Estimates, from a fitted model

Table. ML-estimated κ_L [W/(m K)].
MnAu2Zn0.9B0.1 (Fm-3m): 1.59
Cu₀.₀₀₅Ag₀.₀₀₅Bi₂Te₂Se: 0.89
Ce5Sb3: 2.36
V₀.₈₇Ru₀.₇Co₀.₃Sb: 4.27
NdNi₁.₇₂As₁.₄N₀.₆: 3.97
Sn₂Bi₁₀Co₄Ba: 1.00
AlK₃S₃: 0.94
MnTeS: 2.59
K2CuSb: 0.95
Ba0.92Ru4Al9.632In2.408 (Im-3): 3.33
Mn3S15Sn3V10: 3.42
YbKP₂S₂Se₅: 0.76
OEu₂Fe₄: 4.05
La0.6675Gd0.2225Fe4Sb12.02: 1.34
monoclinic Mg₂As₁₂Hf (C2/c, monoclinic): 2.35
Pb0.9Sn0.1S: 1.04
InGe₃: 3.21
CdSb₄Pb₂S₉: 0.66
Ce0.8554Pr0.0546Fe4Sb11.97: 1.46
CuV₁₀AlTe₁₈: 1.84
Rb₀.₅₉Ge₀.₄₁Te: 0.55
cubic FeP₂Te (Im3̄, cubic): 10.8
MgCrNi₂Sb₂: 3.12
Pt3C: 2.93
FeTeSi₂: 7.1
Yb₀.₉₄Fe₃.₉₅Sb₁₂.₀₇Ru₀.₀₅: 1.22
AlAs₂S: 9.6
Ag₁.₉₇Tl₀.₀₃Te: 0.210
Fe0.02Ag0.98: 2.17
CoSi0.87Sn0.13: 6.7
AgSb2: 0.98
CaLiAs: 3.30